Estimates, from a fitted model

Columns: ML-estimated compression modulus [GPa]; ML-estimated Vickers hardness [GPa]
Cu5Rb4, 12.1 0.68
Cd2Sn, 45.9 1.13
VPb3, 48.9 1.06
NiZrInC, 142 4.94
Ba0.7Sr0.3SiWO6, 82 6.0
LiCdZn2F7, 78 2.46
P-1 Zr3As2SO2F12, 29.1 2.83
FeI3 (iron(III) iodide) (Cmcm, #63), 13.2 0.90
GdMg2V3O11, 93 6.1
H3PbBr5, 13.7 0.50
C2Li3, 48.1 3.53
YGa1.73Al0.27, 75 4.03
SbTeCl, 26.3 0.83
Pm-3m NaCdF3, 58 1.23
Cs2ZnSe2, 18.6 0.83
HoGa4, 75 3.06
Mg0.81Fe0.19O, 162 9.0
Sm2Hf2O7, 175 12.6
MnH4, 46.4 2.84
Ir0.69Cr0.31O2, 285 17.3
F-43m InHSe, 18.5 1.24
ErOs4P12, 196 11.8
BiSe3, 27.6 1.01
ZrNi2P2, 174 7.1